compound & space group & method & result \\
\hline
Ag$_2$BiInS$_4$ & I$\bar{4}$2m, #121 & ML-r2SCAN+rVV10 & Debye temperature of the mean phonon frequency 294 K \\
SbSi$_5$Te$_4$ & I4/mmm, #139 & ML-r2SCAN+rVV10 & absorption of a small sphere in water (700 to 1350 nm) 1.91 μm²/μm³ \\
CuInSr & C2/m, #12 & ML-r2SCAN & mean sound speed 1.99 km/s \\
ClMnSbSe$_2$ & Pnma, #62 & ML-r2SCAN+rVV10 and PBEsol+U & reflectance below the gap 0.268 \\